A fitted model's guesses for real and hypothetical materials

compound & theory & remark & work of separation [J/m²] \\
\hline
Sr₂Si(001) [Pnma] on BeSe(110) [F-43m] & ML-r²SCAN+rVV10 & this method failed a lab check & 0.79 \\
Li(110) [Im-3m] on TbAs(100) [Fm-3m] & ML-r²SCAN+rVV10 & this method failed a lab check & 1.14 \\
Ba₅Sb₄(100) [Cmce] on LaOF(001) [P4/nmm] & ML-r²SCAN+rVV10 & this method failed a lab check & 1.04 \\
Im-3m Cs(110) on Pnma TiGe(010) & ML-r²SCAN+rVV10 & this method failed a lab check & 0.75 \\
I222 Ag2BaSnSe4(010) on Cm ScAl3N4(010) [wurtzite (11-20)] & ML-r²SCAN+rVV10 & this method failed a lab check & 0.77 \\
YZn(110) [Pm-3m] on CsAu(110) [Pm-3m] & ML-r²SCAN+rVV10 & this method failed a lab check & 1.16 \\
HfSe₃(001) [P2₁/m] on CaNb₂O₆(010) [Pbcn] & ML-r²SCAN+rVV10 & this method failed a lab check & 0.33 \\
Cmcm CaSO4(010) on I41/amd ScVO4(110) & ML-r²SCAN+rVV10 & this method failed a lab check & 0.73 \\
Ti₅Si₃(10-10) [P6₃/mcm] on CuInS₂(110) [I-42d] & ML-r²SCAN+rVV10 & this method failed a lab check & 2.89 \\
FeSe₂(101) [Pnnm] on CdTe(110) [F-43m] & ML-r²SCAN+rVV10 & this method failed a lab check & 0.41 \\
ZrO₂(110) [Pca2₁] on Ca₄Bi₂O(001) [I4/mmm] & ML-r²SCAN+rVV10 & this method failed a lab check & 1.21 \\
Pd₂Si(10-10) [P-62m] on Si₃Ge(110) [P-4m2] [diamond structure (100)] & ML-r²SCAN+rVV10 & this method failed a lab check & 2.64 \\
InAs(111)A [F-43m] on Si(100) [Fd-3m], coincidence cell 2 & ML-r²SCAN+rVV10 & this method failed a lab check & 1.71 \\
InGaSb₂(001) [P-4m2] [zincblende (100)] on CaZrO₃(010) [Pnma], coincidence cell 2 & ML-r²SCAN+rVV10 & this method failed a lab check & 0.85 \\
P63/mmc WB2(0001) on Fm-3m TaN(100) & ML-r²SCAN+rVV10 & this method failed a lab check & 3.98 \\
P42/mnm SnO2(100) on P63mc ZnO(10-10) & ML-r²SCAN+rVV10 & this method failed a lab check & 1.22 \\
CoSi₂(111) [Fm-3m] on Ca₄P₂O(001) [I4/mmm] & ML-r²SCAN+rVV10 & this method failed a lab check & 1.20 \\
P42/mnm TaO2(100) on I41/amd YSi2(001) & ML-r²SCAN+rVV10 & this method failed a lab check & 1.21 \\
Zr₂InN(0001) [P6₃/mmc] on InF₃(01-12) [R-3c] & ML-r²SCAN+rVV10 & this method failed a lab check & 3.75 \\
Fm-3m Li2O(111) on I4/mmm BaO2(110), fit 2 & ML-r²SCAN+rVV10 & this method failed a lab check & 0.51 \\
CoB(110) [Pnma] on Cu₂ZnGeSe₄(001) [I-42m], coincidence cell 2 & ML-r²SCAN+rVV10 & this method failed a lab check & 1.50 \\
P-62m CaP(10-10) on Pnma Ca3AsN(100) & ML-r²SCAN+rVV10 & this method failed a lab check & 1.50 \\
WSi₂(001) [I4/mmm] on CaWO₄(101) [I4₁/a], coincidence cell 2 & ML-r²SCAN+rVV10 & this method failed a lab check & 0.80 \\
BaTiO₃(100) [P4mm] on YScO₃(100) [Pnma], coincidence cell 2 & ML-r²SCAN+rVV10 & this method failed a lab check & 2.00 \\